A fitted model's guesses for materials that may not exist (not first-principles results)

At the ML-r2SCAN+rVV10 level, glassy 37Lu2O3–63ZrO2 (mol%) (remark: a learned potential made the glass) shows a formation energy E_f of -3.73 eV atom⁻¹. According to ML-r²SCAN, melt-quenched amorphous Zr58B17Fe10Y15 (remark: a learned potential made the glass) has a formation energy E_f of -0.02 eV atom⁻¹. According to ML-r2SCAN+rVV10, glassy 72.9TiO2–17.6Nb2O5–9.4SiO2 (mol%) (remark: a learned potential made the glass) has a formation energy E_f of -3.12 eV atom⁻¹. According to ML-r²SCAN, melt-quenched amorphous Ta55Al36Cu9 (remark: a learned potential made the glass) has a formation energy E_f of -0.05 eV atom⁻¹. According to ML-r2SCAN+rVV10, amorphous Ti77Al23 oxynitride with 48% N (remark: a learned potential made the glass) has a formation energy E_f of -2.38 eV atom⁻¹. At the ML-r2SCAN+rVV10 level, glassy 40.8Al2O3–59.2SrO (mol%) (remark: a learned potential made the glass) shows a formation energy E_f of -3.25 eV atom⁻¹. According to ML-r2SCAN+rVV10, glassy 58.7Al2O3–25.4HfO2–15.9TiO2 (mol%) (remark: a learned potential made the glass) has a formation energy E_f of -3.33 eV atom⁻¹. At the ML-r2SCAN+rVV10 level, amorphous Ga55Hf20Mg17N8 oxide (remark: a learned potential made the glass) shows a formation energy E_f of -2.56 eV atom⁻¹. At the ML-r2SCAN+rVV10 level, glassy Ni29Te40Se31 (remark: a learned potential made the glass) shows a formation energy E_f of -0.12 eV atom⁻¹. At the ML-r2SCAN+rVV10 level, glassy 58.3ZnO–37.5SnO2–4.2Ga2O3 (mol%) (remark: a learned potential made the glass) shows a formation energy E_f of -1.69 eV atom⁻¹. According to ML-r2SCAN+rVV10, amorphous Nb35Ca30Hf23Si12 oxide (remark: a learned potential made the glass) has a formation energy E_f of -3.24 eV atom⁻¹. According to ML-r2SCAN+rVV10, glassy 86.9La2O3–13.1ZrO2 (mol%) (remark: a learned potential made the glass) has a formation energy E_f of -3.67 eV atom⁻¹. At the ML-r2SCAN+rVV10 level, glassy As17In9Te74 (remark: a learned potential made the glass) shows a formation energy E_f of 0.03 eV atom⁻¹. At the ML-r²SCAN level, melt-quenched amorphous Fe76Ni12Si12 (remark: a learned potential made the glass) shows a formation energy E_f of -0.01 eV atom⁻¹. At the ML-r²SCAN level, melt-quenched amorphous Ni84Ta12P4 (remark: a learned potential made the glass) shows a formation energy E_f of -0.09 eV atom⁻¹. According to ML-r2SCAN+rVV10, amorphous N61Si28Ta11 oxide (remark: a learned potential made the glass) has a formation energy E_f of -1.91 eV atom⁻¹.